Within ML-RPBE, a (101̄3) slab of ZnV₄C₃ (P6₃/mmc, No. 194) is found to have a hydrogen adsorption energy calculated with the RPBE functional of -0.78 eV.
Within ML-RPBE, the (010) surface of CaGe7N10 (Pc) is found to have a hydrogen adsorption energy calculated with the RPBE functional of -0.86 eV.
A (2 2 1) slab of Pt₂RhNi (Cmmm, No. 65) was studied in ML-RPBE, where its adsorption energy of OH calculated with the RPBE functional equals 0.44 eV.
A (1 1 3) slab of RhNi₃Mn₄ (Pmm2, No. 25) was studied in ML-RPBE, where its adsorption energy of CO calculated with the RPBE functional equals -1.56 eV.
Within ML-RPBE, a (1 1 2) slab of Mn₂Ni₅Ta (P4/mmm, No. 123) is found to have a hydrogen adsorption energy calculated with the RPBE functional of -0.58 eV.
Within ML-BEEF-vdW, on RPBE's structures, a (1 0 0) slab of In₃Ni (P4₂/mnm, No. 136) is found to have an OH adsorption energy (BEEF-vdW) of -0.19 eV.
A (2 1 0) slab of NbSGe (Pnma, No. 62) was studied in an ML model of the study of adsorption in HSE06 (starting from r2SCAN's structures), where its DFT-HSE06 adsorption energy of atomic hydrogen equals -0.20 eV.
Within an ML model of the study of adsorption in HSE06 (starting from r2SCAN's structures), a (1 1 0) slab of RhTiSb (F4̄3m, No. 216) is found to have a DFT-HSE06 adsorption energy of atomic nitrogen of -0.97 eV.
Within an ML model of the study of adsorption in HSE06 (starting from r2SCAN's structures), the (101) surface of Sr3Pd5Pb (Imma) is found to have a DFT-HSE06 adsorption energy of atomic nitrogen of 0.76 eV.
Within an ML model of the study of adsorption in HSE06 (starting from r2SCAN's structures), a (0 1 0) slab of Ru₂SiO₆ (P2₁, No. 4) is found to have a DFT-HSE06 adsorption energy of atomic hydrogen of -1.43 eV.
Within an ML model of the study of adsorption in HSE06+D4 (starting from r2SCAN's structures), a (0001) slab of Mg₂BiSbO₆ (R3, No. 146) is found to have an E_ads(H) from HSE06+D4 of 0.31 eV.
Within ML-DFT (r2SCAN), a (1̄ 1 1) slab of Ca₂Sr₁₃ (P1̄, No. 2) is found to have a DFT-r2SCAN H₂O adsorption energy of -0.94 eV.
A (3 0 1) slab of Co₈Ir (I4/mmm, No. 139) was studied in ML-RPBE, where its nitrogen adsorption energy calculated with the RPBE functional equals -0.28 eV.
Within ML-BEEF-vdW, on RPBE's structures, a (0 1 0) slab of Ca₃Pd₅Ba₂ (Ibam, No. 72) is found to have an OH adsorption energy (BEEF-vdW) of -1.64 eV.
Within ML-RPBE, a (0 1 0) slab of Ga₄AsSb₃ (Amm2, No. 38) is found to have a nitrogen adsorption energy calculated with the RPBE functional of 1.53 eV.
The (100) surface of Y2Pt2Ag (P4/mbm) was studied in ML-RPBE, where its chlorine adsorption energy calculated with the RPBE functional equals -2.20 eV.